Estimates from a network trained on simulations for possibly hypothetical materials.

At the ML-r²SCAN level, one tin and one nickel atom with their lattice sites swapped in Ni2Sn5 intermetallic (space group P63/mmc) (charge: 0) shows an E_f (close antisite pair) of 2.09 eV.